{"formula": "F-43m BAs(110)/Fm-3m Li2S(110) stack", "xc": "ML-r2SCAN+rVV10 with HSE06 band edges", "valence offset (film less substrate) [eV]": 2.7}
{"formula": "AgNbO3/LaYO3 heterojunction grown on BaHf0.5Sn0.5O3(001)", "xc": "an ML model of a dielectric-dependent hybrid with spin–orbit coupling", "remark": "this method failed a lab check", "electron barrier from the first layer into the second [eV]": 3.8}